Surrogate-model predictions

surrogate r2SCAN+rVV10 gives Fm-3m YH2(110) on Fd-3m HfW2(111) a work of separation (WoS) of 2.45 J/m2.